A fitted model's guesses:

ML-r²SCAN+rVV10 predicts that a (0001)-oriented surface of Ca<sub>4</sub>FeSe<sub>5</sub> (space group R-3m, rhombohedral) (from the bulk band edges) has an ionization potential of 5.30 eV.

ML-r²SCAN predicts that the (1-11) surface of FeSc8V7O32 (space group P1) (from the bulk band edges) has an ionization potential of 7.46 eV.

ML-HSE gives a (100)-oriented surface of barium tungstate (space group I4<sub>1</sub>/amd, tetragonal) (from the bulk band edges) an ionization potential of 8.37 eV.

ML-HSE gives a (121)-oriented surface of boron diselenide (space group Pnma, orthorhombic) (from the bulk band edges) an ionization potential of 6.02 eV.

ML-r²SCAN gives a (210)-oriented surface of hafnium germanate (space group I4<sub>1</sub>/amd, tetragonal) (from the bulk band edges) an ionization potential of 8.09 eV.

ML-HSE gives the (111) surface of ZrGeO4 (space group F-43m) (from the bulk band edges) an ionization potential of 9.13 eV.

ML-HSE predicts that a (100)-oriented surface of As<sub>2</sub>BKSr (space group Cmc2<sub>1</sub>, orthorhombic) (from the bulk band edges) has an ionization potential of 3.52 eV.

ML-HSE gives a (0001)-oriented surface of BiSc<sub>3</sub>Te<sub>6</sub> (space group R-3m, rhombohedral) (from the bulk band edges) an ionization potential of 5.34 eV.

ML-HSE gives a (001)-oriented surface of CuLaOPo (space group P4/nmm, tetragonal) (from the bulk band edges) an ionization potential of 5.08 eV.

ML-HSE gives a (10-11)-oriented surface of BaCoO<sub>8</sub>Se<sub>2</sub> (space group R-3, rhombohedral) (from the bulk band edges) an ionization potential of 7.98 eV.

ML-r²SCAN+U predicts that a (100)-oriented surface of Mo<sub>2</sub>O<sub>7</sub>Sr<sub>3</sub> (space group C2/c, monoclinic) (from the bulk band edges) has an ionization potential of 2.36 eV.

ML-r²SCAN gives a (11-20)-oriented surface of NbO<sub>12</sub>P<sub>3</sub>Sn (space group R3c, rhombohedral) (from the bulk band edges) an ionization potential of 10.35 eV.

ML-HSE gives a (10-12)-oriented surface of BBaF<sub>2</sub>O<sub>3</sub>Y (space group P-62c, hexagonal) (from the bulk band edges) an ionization potential of 7.64 eV.

ML-HSE predicts that a (112)-oriented surface of CaPo<sub>2</sub>Sr<sub>3</sub>Te<sub>2</sub> (space group I4/m, tetragonal) (from the bulk band edges) has an ionization potential of 4.67 eV.

ML-r²SCAN predicts that the (10-1) surface of Ba2Hg(BO3)2 (space group C2/c) (from the bulk band edges) has an ionization potential of 5.22 eV.

ML-HSE gives a (20-25)-oriented surface of Ni<sub>4</sub>O<sub>16</sub>Pt<sub>3</sub>Si<sub>3</sub> (space group R-3m, rhombohedral) (from the bulk band edges) an ionization potential of 7.72 eV.

ML-r²SCAN gives a (010)-oriented surface of KN<sub>2</sub>PdRb (space group P2/c, monoclinic) (from the bulk band edges) an ionization potential of 2.09 eV.

ML-HSE predicts that a (001)-oriented surface of zinc diphosphate (space group C2/c, monoclinic) (from the bulk band edges) has an ionization potential of 9.15 eV.

ML-HSE predicts that a (001)-oriented surface of γ-tantalum oxynitride (from the bulk band edges) has an ionization potential of 7.31 eV.

ML-HSE predicts that a (111)-oriented surface of BiS<sub>6</sub>Y<sub>3</sub> (space group Ia-3, cubic) (from the bulk band edges) has an ionization potential of 6.15 eV.

ML-r²SCAN predicts that a (10-1)-oriented surface of strontium disulfide (space group P2<sub>1</sub>/c, monoclinic) (from the bulk band edges) has an ionization potential of 4.39 eV.

ML-HSE gives a (010)-oriented surface of AlF<sub>4</sub>In (space group Cc, monoclinic) (from the bulk band edges) an ionization potential of 5.74 eV.

ML-HSE predicts that a (0001)-oriented surface of Mn<sub>6</sub>O<sub>9</sub>W<sub>2</sub> (space group P-31m, trigonal) (from the bulk band edges) has an ionization potential of 4.33 eV.

ML-HSE gives a (11-23)-oriented surface of AgF<sub>6</sub>Ni (space group R-3, rhombohedral) (from the bulk band edges) an ionization potential of 10.11 eV.

ML-r²SCAN gives a (211)-oriented surface of S<sub>4</sub>SeZn<sub>5</sub> (space group I-4, tetragonal) (from the bulk band edges) an ionization potential of 6.29 eV.

ML-HSE predicts that a (112)-oriented surface of Al<sub>3</sub>As<sub>8</sub>Ga<sub>4</sub>In (space group P-4m2, tetragonal) (from the bulk band edges) has an ionization potential of 5.43 eV.

ML-r²SCAN+rVV10 predicts that the (100) surface of KScSe4 (space group P4/nbm) (from the bulk band edges) has an ionization potential of 4.43 eV.

ML-HSE gives a (010)-oriented surface of In<sub>4</sub>OSe<sub>6</sub>Sn (space group Pmn2<sub>1</sub>, orthorhombic) (from the bulk band edges) an ionization potential of 6.36 eV.

ML-HSE predicts that the (111) surface of Lu2ScCrB2S9 (space group P21/c) (from the bulk band edges) has an ionization potential of 6.81 eV.

ML-r²SCAN predicts that a (010)-oriented surface of lithium dihydrogen arsenate (space group Pna2<sub>1</sub>, orthorhombic) (from the bulk band edges) has an ionization potential of 8.15 eV.

ML-HSE gives a (100)-oriented surface of Ge<sub>2</sub>O<sub>5</sub>Sr (space group Pnma, orthorhombic) (from the bulk band edges) an ionization potential of 6.33 eV.

ML-r²SCAN gives a (010)-oriented surface of silicon triboride (space group Imma, orthorhombic) (from the bulk band edges) an ionization potential of 5.74 eV.